These calculated values have been blurred a little, so none is exact

Formula	Space group	System	Method	Remark	Result
ferroelectric orthorhombic HfO2	-	Mg_Hf substitution paired with substitutional yttrium on the hafnium sublattice	approximate HSE06	-	ε(-1/-3) above the valence band maximum 1.38 eV
HfZrO4	Pc	interstitial H atom paired with a vacancy left by a missing Hf atom at nearest-neighbour distance, an ordered alloy	approximate HSE06	-	ε(-1/-3) above the valence band maximum 1.74 eV
quartz (SiO2)	P3221	Mg_Si-Mg_Si pair	approximate HSE06	Mg_Si–Mg_Si(-3) may not be converged; Mg_Si–Mg_Si(-4) may not be converged; Mg_Si–Mg_Si can rearrange into a lower defect	ε(-3/-4) above the valence band maximum 5.09 eV
B4 ZnO	-	interstitial Zn atom and one N atom in place of a host O atom side by side	approximate HSE06	-	transition level above valence band (+2/+1) 0.39 eV